Estimates from a network trained on simulations for known or invented materials:

## monoclinic K₂BaI₂N₂O₈ (Cc)
ML-r2SCAN results
bulk modulus B: 24.3 GPa

## tetragonal Ba₂H₂ICl (P4mm)
ML-r2SCAN results
conduction-band effective mass: 0.51 m_0

## tetragonal CuHg₂ScS₄(100) surface (I4̄)
ML-r2SCAN+rVV10 results
specific surface energy: 0.55 J/m²

## Rh₂P(100) covered by ScPd₃(110)
ML-r2SCAN+rVV10 results
remark: this method failed a lab check
work of separation (WoS): 4.27 J/m²